Crystal & Symmetry & Theory & Minimum Drude plasma frequency over polarization directions [eV] \\
\hline
Al$_3$LiTi$_2$ & R-3m & ML-DFT (r2SCAN) & 2.64 \\
Au3NiAg2In3 & P-62m & ML-DFT (r2SCAN) & 5.70 \\
AgB16AsPt18 & P4/nmm & ML-DFT (r2SCAN) & 1.82 \\
CoIrDy$_4$ & C2/c & ML-DFT (r2SCAN) & 1.73 \\
Bi$_2$Pd$_9$La & P4/mmm & ML-DFT (r2SCAN) & 2.11 \\
Si$_2$Sb$_2$Te & P3m1 & ML-r²SCAN+rVV10 & 1.42 \\
Mo$_8$VCo$_3$ & I4mm & ML-DFT (r2SCAN) & 3.51 \\
Ru$_5$AlTi$_4$ & P4/mmm & ML-DFT (r2SCAN) & 3.60 \\
Co$_3$Pu$_4$Ce & P4/mbm & ML-DFT (r2SCAN) & 1.50 \\
Zn$_5$AgNi$_2$Mg$_2$ & P4/mbm & ML-DFT (r2SCAN) & 4.80 \\
HfCrGe & P4/nmm & ML-DFT (r2SCAN) & 2.59 \\
CuNi$_3$Ba$_2$Si$_4$ & R3 & ML-DFT (r2SCAN) & 2.55 \\
Sr3CaGa2 & P4/mmm & ML-DFT (r2SCAN) & 3.07 \\
Ca2Zn2SnSi & P-6m2 & ML-DFT (r2SCAN) & 1.05 \\
Ca2SnAg6 & P6/mmm & ML-DFT (r2SCAN) & 4.10 \\
PdZn2 & C2/c & ML-DFT (r2SCAN) & 5.41 \\